ML estimates for possibly hypothetical materials.

ML-r²SCAN run on non-crystalline Sr19Ti12.7Si7.9O60.3 (remark: a learned potential made the glass) finished: form. energy = -3.21 eV/atom